{"compound": "thortveitite-type In₂Si₂O₇(010)/cubic KBr(100) heterojunction", "method": "ML-r2SCAN+rVV10 with HSE06 band edges", "valence offset (film less substrate) [eV]": -0.36}
{"compound": "non-crystalline (Sc₂O₃)₀.₂₈₆(SiO₂)₀.₅₇₁(Y₂O₃)₀.₀₈₆(Al₂O₃)₀.₀₅₇", "method": "an ML model of a learned potential", "density [g/cm³]": 3.29}